{"compound": "a-SiO2/(Ba,Po)O_x/a-HfO2 (Ba:Po = 75:25 in the interlayer)", "method": "ML-r2SCAN", "remark": "a learned potential made the glass; this method failed a lab check; the HfO2 is largely crystalline", "threshold-voltage change (ΔV_TH) [V]": -1.342}
{"compound": "a-SiO2/(Ca,Tm)O_x/a-HfO2 (Ca:Tm = 75:25 in the interlayer)", "method": "ML-r2SCAN", "remark": "a learned potential made the glass; this method failed a lab check; the HfO2 is largely crystalline", "threshold-voltage change (ΔV_TH) [V]": -0.739}
{"compound": "Gd4Hf3O12", "space_group": "R3", "system": "migration of the oxygen vacancy, ion charge: -2, path: the easiest", "method": "ML-HSE06 on a learned potential's paths", "migration energy ΔE_m [eV]": 0.48}
{"compound": "amorphous Al60Co34P6 oxide", "method": "ML-r2SCAN+rVV10", "remark": "a learned potential made the glass", "E-modulus [GPa]": 133}
{"compound": "Ba2VS4", "space_group": "Pnma", "method": "ML-HSE06", "electronic part of the relative permittivity (ε_el)": 5.61}
{"compound": "InGaSn2", "space_group": "I-42d", "method": "ML-HSE06", "estimated E_gap [eV]": 0.00}
{"compound": "(001)-oriented Ca6Al4Mo2As3Pd24 surface", "space_group": "Amm2", "method": "ML-r2SCAN", "vacuum work function [eV]": 3.95}
{"compound": "La2CoAl8", "space_group": "P4/mmm", "method": "ML-r2SCAN", "formation energy [eV per atom]": -0.34}
{"compound": "UWO5", "space_group": "C2/c", "method": "ML-HSE06", "estimated E_gap [eV]": 1.18}
{"compound": "YAg2Si2", "space_group": "I4/mmm", "system": "neutral V_{Y} defect, Y-rich", "method": "ML-r2SCAN", "formation enthalpy [eV]": 4.11}
{"compound": "ZnAlON", "space_group": "Pmc21", "system": "Mg_{Al} defect", "method": "ML-r2SCAN with HSE06 band edges", "remark": "further charges may be stable", "(-1/0) CTL above the VBM [eV]": 1.05}
{"compound": "a-Ba0.7Be0.3O/GaN interface", "method": "ML-r2SCAN with hybrid band edges", "remark": "a learned potential made the glass; this method failed a lab check", "electron barrier height [eV]": 1.10}
{"compound": "cubic PbS(100) contacted by hexagonal Mg(10-11)", "method": "ML-r2SCAN+rVV10 with HSE06 band edges", "remark": "this method failed a lab check", "n-type Schottky barrier height [eV]": -0.30}
{"compound": "Zn5(BO3)3F", "space_group": "Pnma", "system": "V_{O} defect, in the growth limit that most favours this defect", "method": "ML-r2SCAN with HSE06 band edges", "remark": "further charges may be stable", "defect formation energy at mid-gap [eV]": 1.34}
{"compound": "Ta5Mo4Ir6W4", "space_group": "P1", "system": "(311) surface", "method": "ML-r2SCAN", "vacuum work function [eV]": 4.73}
{"compound": "BaMgVF6", "space_group": "P21/c", "method": "ML-r2SCAN+U and HSE06", "electronic part of the relative permittivity (ε_el)": 2.21}
{"compound": "Sc3Ir on a-SiO2", "method": "ML-r2SCAN", "remark": "a learned potential made the glass; this method failed a lab check", "effective work function [eV]": 3.29}
{"compound": "Mg42Zn6Si7Sb", "space_group": "P-1", "method": "ML-r2SCAN", "estimated E_gap [eV]": 0.00}
{"compound": "Cu2SiS3", "space_group": "P42/mnm", "method": "ML-r2SCAN+rVV10", "κ_L (avg., isotopically pure, 300 K, r2SCAN-BTE) [W m-1 K-1]": 4.1}
{"compound": "(102)-oriented AgMn2SbTe4 surface", "space_group": "I-42m", "method": "ML-r2SCAN+rVV10", "E_vac − E_VBM [eV]": 5.14}
{"compound": "zirconium in iridium at 850 K", "method": "ML-r2SCAN", "ΔG_seg (bulk → GB) [eV]": -0.73}
{"compound": "Ca2Au2Al", "space_group": "C2/c", "system": "migration of the calcium vacancy, path: the easiest", "method": "ML-r2SCAN on a learned potential's paths", "migration energy ΔE_m [eV]": 0.82}
{"compound": "fcc Al(100) covered by triclinic Te3SeO8(001)", "method": "ML-r2SCAN+rVV10", "remark": "this method failed a lab check", "work per unit area to separate the interface into two free surfaces [J/m2]": 1.42}
{"compound": "(001)-oriented MgTiN2 surface", "space_group": "I41/amd", "system": "from the bulk band edges", "method": "ML-r2SCAN", "E_vac − E_VBM [eV]": 4.23}